According to ML-r2SCAN+D3, amorphous Si16Ge4Te37Se43 (remark: a learned potential made the glass) has an estimated electronic gap not counting tail states of 1.38 eV.